According to ML-r²SCAN+rVV10, amorphous As$_{29}$In$_{22}$Se$_{26}$Te$_{23}$ (remark: a learned potential made the glass) has a mean bond length of 2.674 Å.